Surrogate-model predictions

Formula	System	Theory	Result
bixbyite In2O3	Fe_In substitution paired with Hf on the In site	ML-HSE06	binding energy (positive if they attract) (Fe_In(0) + Hf_In(+1) → Fe_In–Hf_In(+1)) 0.08 eV
monoclinic HfO2	Zr_Hf-Ni_i complex	estimated HSE06	neutral binding energy 0.11 eV